# Estimates from a network trained on simulations for possibly hypothetical materials (not first-principles results)

ML-r2SCAN meta-GGA predicts that UBi2O6 (space group P21, monoclinic) has a B of 50 GPa.
ML-r2SCAN meta-GGA predicts that AuBSe2 (space group R3c, rhombohedral) has a B of 25 GPa.